Ca2MnWO6 (calcium manganese tungsten oxide) (P21/c) by ML-r2SCAN+U shifted to the HSE06 gap => index of refraction at 589 nm 2.2
Sc4H11C15NOF4 (P-1) by ML-r2SCAN+rVV10 shifted to the HSE06 gap => index of refraction at 589 nm 2.1